Estimates for ideal, clean interfaces

ML-estimated r²SCAN+rVV10 gives Nb$_{2}$AlC(0001) [P6$_{3}$/mmc] grown on NaMgF$_{3}$(001) [Pnma] (remark: this method failed a lab check: work of separation) a work of separation of 1.1 J/m². ML-estimated r²SCAN+rVV10 predicts that ScGe$_{2}$(021) [Cmcm] grown on SrHfO$_{3}$(001) [Pnma] (remark: this method failed a lab check: work of separation) has a work of separation of 1.1 J/m². ML-estimated r²SCAN+rVV10 gives Ca$_{3}$SnO(110) [Pm$\bar{3}$m] grown on CsICl$_{2}$(01$\bar{1}$2) [R$\bar{3}$m] a work of separation of 1.9 J/m². ML-estimated r²SCAN+rVV10 predicts that MgF$_{2}$(100) [P4$_{2}$/mnm] grown on Ba$_{2}$SnO$_{4}$(001) [I4/mmm] has a work of separation of 0.3 J/m². ML-estimated r²SCAN+rVV10 predicts that PdAs$_{2}$(110) [Pa$\bar{3}$] grown on Co$_{2}$MnSn(100) [Fm$\bar{3}$m] has a work of separation of 3 J/m². ML-estimated r²SCAN+rVV10 gives TaSi$_{2}$(10$\bar{1}$1) [P6$_{4}$22] grown on Pb(100) [Fm$\bar{3}$m] a work of separation of 1.5 J/m². ML-estimated r²SCAN+rVV10 predicts that K$_{2}$Se$_{3}$(010) [Cmc2$_{1}$] grown on Sr$_{2}$TiO$_{4}$(001) [I4/mmm] has a work of separation of 0.5 J/m². ML-estimated r²SCAN+rVV10 gives Ti(0001) [P6$_{3}$/mmc] grown on TaC(100) [Fm$\bar{3}$m] a work of separation of 3.8 J/m². ML-estimated r²SCAN+rVV10 predicts that Yb$_{3}$Si$_{5}$(10$\bar{1}$1) [P$\bar{6}$2m] grown on TcP$_{3}$(100) [Pnma] (remark: this method failed a lab check: work of separation) has a work of separation of 1.9 J/m². ML-estimated r²SCAN+rVV10 gives Sn(100) [I4$_{1}$/amd] grown on TaRuSb(110) [F$\bar{4}$3m] (remark: this method failed a lab check: work of separation) a work of separation of 2 J/m². ML-estimated r²SCAN+rVV10 gives PtP$_{2}$(100) [Pa$\bar{3}$] grown on PrOI(001) [P4/nmm] a work of separation of 0.4 J/m². ML-estimated r²SCAN+rVV10 gives Pmmn Cu3Ge(001) on Fm-3m Cu(100) a work of separation of 2.9 J/m². ML-estimated r²SCAN+rVV10 predicts that ZrTe$_{3}$(10$\bar{1}$) [P2$_{1}$/m] grown on CoAl(110) [Pm$\bar{3}$m] has a work of separation of 1.7 J/m². ML-estimated r²SCAN+rVV10 predicts that Pa(110) [I4/mmm] grown on Nb(110) [Im$\bar{3}$m] has a work of separation of 3.7 J/m². ML-estimated r²SCAN+rVV10 predicts that NbN(10$\bar{1}$2) [P$\bar{6}$m2] grown on NbAu$_{2}$(11$\bar{2}$0) [P6/mmm] has a work of separation of 3.8 J/m². ML-estimated r²SCAN+rVV10 gives Pm-3n W(110) on Pm-3m ZrRh3(110) a work of separation of 5.6 J/m². ML-estimated r²SCAN+rVV10 gives I-42d ZnSnP2(100) on Pnma CaZrO3(010) a work of separation of 0.7 J/m². ML-estimated r²SCAN+rVV10 gives Fm-3m Xe(110) on Aea2 Si2CN4(100) a work of separation of 0.2 J/m². ML-estimated r²SCAN+rVV10 predicts that SrMg(110) [Pm$\bar{3}$m] grown on LaB$_{6}$(111) [Pm$\bar{3}$m] has a work of separation of 1.4 J/m². ML-estimated r²SCAN+rVV10 predicts that PdCoO$_{2}$(0001) [R$\bar{3}$m] grown on Bi$_{2}$O$_{2}$Se(103) [I4/mmm] (remark: this method failed a lab check: work of separation) has a work of separation of 2.5 J/m². ML-estimated r²SCAN+rVV10 gives Pd(100) [Fm$\bar{3}$m] grown on PtSi(011) [Pnma] a work of separation of 3.8 J/m². ML-estimated r²SCAN+rVV10 gives the interface between Ba(110) and HfN(001) (remark: this method has passed no lab check, and failed one on pairs that react) a work of separation of 1 J/m². ML-estimated r²SCAN+rVV10 gives R-3m B6P(10-11) on P42/mnm MnO2(110) a work of separation of 2.6 J/m². ML-estimated r²SCAN+rVV10 gives PdAs$_{2}$(111) [Pa$\bar{3}$] grown on In(101) [I4/mmm] a work of separation of 1.7 J/m². ML-estimated r²SCAN+rVV10 predicts that Pm-3m Pd3Sn(111) on P63/mmc ZrNi3(10-11) has a work of separation of 3.4 J/m². ML-estimated r²SCAN+rVV10 gives Yb(100) [Fm$\bar{3}$m] grown on YScO$_{3}$(001) [Pnma] (remark: this method failed a lab check: work of separation) a work of separation of 1.4 J/m². ML-estimated r²SCAN+rVV10 predicts that MnF$_{2}$(100) [P4$_{2}$/mnm] grown on NaF(100) [Fm$\bar{3}$m] has a work of separation of 0.5 J/m². ML-estimated r²SCAN+rVV10 predicts that P63/mmc Co(10-11) on Pm-3m Ca3PN(100) (remark: this method failed a lab check: work of separation) has a work of separation of 1.9 J/m². ML-estimated r²SCAN+rVV10 predicts that F-43m ZnTe(111)B on P-3m1 TiS2(0001) has a work of separation of 0.3 J/m². ML-estimated r²SCAN+rVV10 predicts that TaC(100) [Fm$\bar{3}$m] grown on RbSmSe$_{2}$(10$\bar{1}$4) [R$\bar{3}$m] (remark: this method failed a lab check: work of separation) has a work of separation of 0.8 J/m². ML-estimated r²SCAN+rVV10 gives Pbcn V2C(010) on P63/mmc La(0001) a work of separation of 3.3 J/m². ML-estimated r²SCAN+rVV10 gives ErMg(110) [Pm$\bar{3}$m] grown on Ru$_{2}$Si(010) [Pnma] a work of separation of 3.8 J/m².